Predictions of a model fitted to DFT for known or invented materials (not first-principles results)

[ML-DFT-HSE06] Ge₂Hg (No. 70): estimated band gap = 0.00 eV
[ML-HSE06 with spin–orbit coupling] interface of GaSb₀.₆₂₅As₀.₃₇₅ with In₀.₀₆₂₅Ga₀.₉₃₇₅As₀.₈₁₂₅P₀.₁₈₇₅, coherently strained to (110)-oriented GaAs (remark: this method failed a lab check): hole barrier from the first layer into the second = 0.89 eV
[ML-r²SCAN with hybrid band edges] amorphous Ba₂Ta₂O₇ on an InGaAs₂ substrate (remark: a learned potential made the glass; this method failed a lab check): electron barrier = 2.75 eV
[ML-r²SCAN+rVV10 with HSE06 band edges] NaDySe₂ (No. 166), interstitial sodium, in the growth that favours it most (remark: further charges may be stable): formation energy with Fermi level in mid gap = 0.09 eV
[ML-DFT-r2SCAN] BaCu2SiTe4 (P3121), (10-12) surface: surface energy = 0.37 J/m²
[ML-HSE06 with spin–orbit coupling] In0.875Ga0.125As/In0.375Al0.625As0.875Sb0.125 on InP(001) (remark: this method failed a lab check): hole barrier from the first layer into the second = 0.23 eV
[ML-DFT-r2SCAN] SrCu(SO₄)₂ (No. 2), at 300 K: isotopically pure lattice thermal conductivity = 1.71 W/(m K)
[ML-r²SCAN+rVV10 with HSE06 band edges] BiBS₃ (No. 62), sulfur on the boron site, in the growth that favours it most (remark: further charges may be stable): formation energy with Fermi level in mid gap = 1.46 eV
[ML-r²SCAN+rVV10] Pm-3m ScPt(111) on R3m BSe(0001) (remark: this method failed a lab check): work of separation = 0.78 J/m²
[ML-RPBE] RhCa₂Au₃Be₄ (No. 38), (0 0 1) surface: adsorption energy of H by RPBE = -0.34 eV
[ML-HSE06 with spin-orbit coupling] SrMgB2O5 (P21/c): estimated band gap = 6.66 eV
[ML-DFT-HSE06] MgHg₂S₃ (No. 36), hydrogen in an interstitial position (remark: further charges may be stable): transition level above valence band (+1/0) = 1.74 eV
[ML-DFT-HSE06] Al₂(CN₂)₃ (No. 193): estimated band gap = 3.78 eV
[ML-DFT-HSE06] CdInAsTe (No. 160): estimated band gap = 0.58 eV
[ML-HSE06 with spin–orbit coupling] interface of Al₀.₁₈₇₅In₀.₈₁₂₅P with AlAs, coherently strained to (001)-oriented AlP (remark: this method failed a lab check): hole barrier from the first layer into the second = 0.08 eV
[ML-DFT-r2SCAN] YSc₅Au₆ (No. 71): estimated band gap = 0.00 eV
[ML-DFT-r2SCAN] Ca3Mo on amorphous HfSiO4 (remark: a learned potential made the glass): unrelaxed work of separation = 2.80 J/m²
[ML-r²SCAN+rVV10 with HSE06 band edges] Ti₂AlC(0001)/SrZn₂As₂(10-11) interface (remark: this method failed a lab check): electron barrier = 0.22 eV
[ML-HSEsol] Ba₂SiSe₄ (No. 62) (remark: without LO-TO splitting): highest zone-center phonon = 460 cm⁻¹
[ML-r²SCAN with HSE06 band edges] Ti₃Pd₄As₄ (No. 121), niobium dopant on a titanium site (remark: further charges may be stable): transition level above valence band (+1/0) = 1.01 eV
[ML-DFT-r2SCAN] CeMgMn (No. 189): estimated band gap = 0.00 eV
[ML-r²SCAN+rVV10 with HSE06 band edges] TiTe₂ contact to ML PtS₂ (remark: this method failed a lab check): electron barrier = 0.79 eV
[ML-r²SCAN+rVV10] NaInHfTeSe₆ (No. 5), (2 1 0) surface: surface energy = 0.40 J/m²
[ML-DFT-r2SCAN] RhGeO₄ (No. 65): plasma frequency = 1.15 eV